{"compound": "orthorhombic LuFeCuO₄", "space_group": "Pna2₁, orthorhombic", "method": "ML-r²SCAN", "static dielectric constant": 16.7}
{"compound": "Ca4PS2", "space_group": "Cmcm", "method": "ML-r2SCAN+rVV10", "K0 [GPa]": 53}
{"compound": "trigonal Hf₂TiC₂", "space_group": "P-3m1, trigonal", "method": "ML-r2SCAN+rVV10", "K0 [GPa]": 169}
{"compound": "H solute in Al at 400 K", "method": "ML-r²SCAN", "free energy of grain boundary segregation [eV]": -0.23}